- SiO$_2$/HfO$_2$ (amorphous, oxide dipole layer with Be/Nb = 50/50): ML-r2SCAN (remark: a learned potential made the glass; this method failed a lab check; the HfO2 is largely crystalline) threshold shift -0.03 V
- Sr4CuP3 [P63/mmc]: ML-r2SCAN bulk modulus 47 GPa
- glassy Nb$_{0.65}$Bi$_{0.35}$O$_{2.15}$: ML-r2SCAN+rVV10 (remark: a learned potential made the glass) Young's modulus 61 GPa
- Fm-3m Al(111) on Pm-3m SrTiO3(100): ML-r2SCAN+rVV10 with HSE06 band edges (remark: this method failed a lab check) electron barrier 0.2 eV
- NaZnPO$_4$ [P2$_1$/c]: ML-r2SCAN+rVV10 predicted band gap 4.6 eV
- ScCdB(0001) slab [P$\bar{3}$m1]: ML-r2SCAN work function 4.2 eV
- Ba$_{13}$Sr$_2$ [P$\bar{1}$]: ML-r2SCAN plasma frequency 1.2 eV
- Ga3BiO6 [P-1], Mg on Ga's site: ML-HSE06 (remark: further charges may be stable) transition level above valence band (0/-1) 0.6 eV